compound	symmetry	case	method	migration barrier [eV]
LiGeO<sub>2</sub>	Pccn	Li<sub>i</sub> migration, ion charge: 2, path: the easiest	ML-HSE06 on a learned potential's paths	0.30